# Properties predicted by machine learning for known or invented materials (not calculations)

| Crystal | Space group | Functional | Remark | Predicted least direct gap [eV] |
|---|---|---|---|---|
| Br₄LiTl | I-4, No. 82 | ML-HSE06 hybrid DFT | - | 2.80 |
| Nd2Sn2O7 | Fd-3m | ML-r2SCAN meta-GGA | 4f levels left out | 3.61 |
| Ba3Nd4NO11 | C2/m | ML-HSE06 hybrid DFT | 4f levels left out | 2.31 |
| Fr2HIO6 | Cm | ML-r2SCAN meta-GGA | - | 3.20 |
| KCuFeF6 | P1 | ML-r²SCAN+U | - | 2.19 |
| Ce₄Hg₃O₁₂Sr | P-31m, No. 162 | ML-r2SCAN meta-GGA | - | 2.10 |
| ordered In₁.₅Ga₀.₅O₃ | R-3, No. 148 | ML-HSE06 hybrid DFT | - | 3.05 |
| B₂C₁₀Cl₁₀N₄ | P2₁/m, No. 11 | ML-HSE06 hybrid DFT | - | 4.23 |
| Ba₄BeO₅ | P2₁, No. 4 | ML-HSE06 hybrid DFT | - | 4.05 |
| K₂N₄PV | I-4, No. 82 | ML-HSE06 hybrid DFT | - | 2.79 |
| C7H8ClNO | P1 | ML-HSE06 hybrid DFT | - | 4.35 |
| Bi₄Ca₅Pb₁₂S₂₀Se₃ | P3m1, No. 156 | ML-HSE06 hybrid DFT | - | 1.19 |
| AsGaS₃Zn₃ | P2₁, No. 4 | ML-HSE06 hybrid DFT | - | 2.50 |
| Cu₂K₂Mo₃O₁₂ | P2₁3, No. 198 | ML-HSE06 hybrid DFT | - | 4.14 |
| C₁₄H₁₅NO₂S₂ | P2₁, No. 4 | ML-r²SCAN+rVV10 | - | 3.41 |
| BaF₅La | P2₁/c, No. 14 | ML-HSE06 hybrid DFT | - | 9.11 |